Estimates, from a fitted model

Each compound, then its ML-estimated formation enthalpy [eV/atom]
intermetallic CsGa13: -0.10
NdAlS3: -1.88
Ni3S: -0.30
SnSe0.98I0.02: -0.44
K0.59Bi1.41O3 (potassium bismuth oxide): -1.28
intermetallic MoIn: 0.07
SrTe2: -1.29
K2CdCl4 (potassium cadmium chloride): -1.91
Cd2O (cadmium oxide) (Pn-3m): -0.70
intermetallic Pt2AuZn: -0.32
Ba4SnO6 (barium tin oxide): -2.75
KNdO2 (potassium neodymium oxide): -2.93
Mn0.8P0.2O2: -2.02
Zr4Pb: -0.33
NaYTl2Cl6 (sodium yttrium thallium chloride): -1.92
La9CeMg2In15: -0.57
PIF6: -2.19
CsPbBr2.83Cl0.17: -1.43
LiCaSb (lithium calcium antimonide): -1.03
Ga2WSe2S3: -0.73
Y2SbO2 (I4/mmm): -2.92
CeMg2: -0.12
Nd2Ge2O7: -2.90
SbTe14: 0.01